Crystal & Functional & Remark & Result \\
\hline
AlAs/In0.375Al0.625As0.25Sb0.75 on GaSb(110) & ML-HSE06+SOC & this method failed a lab check & conduction band offset of In₀.₃₇₅Al₀.₆₂₅As₀.₂₅Sb₀.₇₅ with respect to AlAs 0.56 eV \\
In0.375Ga0.625As/AlAs0.25Sb0.75 on In0.25Ga0.75As(001) & ML-HSE06+SOC & this method failed a lab check & conduction band offset of AlAs₀.₂₅Sb₀.₇₅ with respect to In₀.₃₇₅Ga₀.₆₂₅As 0.59 eV \\
In₀.₁₈₇₅Al₀.₈₁₂₅As₀.₁₈₇₅P₀.₈₁₂₅/CdS heterojunction, (001) orientation, at the in-plane lattice constant of AlAs₀.₂₅P₀.₇₅ & ML-HSE06+SOC & this method failed a lab check & conduction band offset of CdS with respect to In₀.₁₈₇₅Al₀.₈₁₂₅As₀.₁₈₇₅P₀.₈₁₂₅ -0.65 eV \\
Ge0.875Sn0.125/Si0.40625Ge0.59375 on GaAs(110) & ML-HSE06+SOC & this method failed a lab check & conduction band offset of Si₀.₄₀₆₂₅Ge₀.₅₉₃₇₅ with respect to Ge₀.₈₇₅Sn₀.₁₂₅ 0.12 eV \\
In₀.₅Ga₀.₅As₀.₂₅P₀.₇₅/In₀.₃₇₅Al₀.₀₆₂₅Ga₀.₅₆₂₅As₀.₆₂₅P₀.₃₇₅ heterojunction, (110) orientation, at the in-plane lattice constant of MgS₀.₈₇₅Se₀.₁₂₅ & ML-HSE06+SOC & this method failed a lab check & conduction band offset of In₀.₃₇₅Al₀.₀₆₂₅Ga₀.₅₆₂₅As₀.₆₂₅P₀.₃₇₅ with respect to In₀.₅Ga₀.₅As₀.₂₅P₀.₇₅ -0.06 eV \\
InP/CdMgS (Cd content 25%) heterojunction, (001) orientation, at the in-plane lattice constant of InP & ML-HSE06+SOC & this method failed a lab check & conduction band offset of Cd₀.₂₅Mg₀.₇₅S with respect to InP 0.60 eV \\
AlGaN (Al content 93.75%)/InGaN (In content 6.25%) heterojunction, (101̄0) orientation, at the in-plane lattice constant of Mg₀.₂₅Zn₀.₇₅O & ML-HSE06+SOC & this method failed a lab check & conduction band offset of In₀.₀₆₂₅Ga₀.₉₃₇₅N with respect to Al₀.₉₃₇₅Ga₀.₀₆₂₅N -1.16 eV \\
CdSe/In0.375Al0.625As0.375Sb0.625 on CdSe0.6875Te0.3125(001) & ML-HSE06+SOC & this method failed a lab check & conduction band offset of In₀.₃₇₅Al₀.₆₂₅As₀.₃₇₅Sb₀.₆₂₅ with respect to CdSe 0.82 eV \\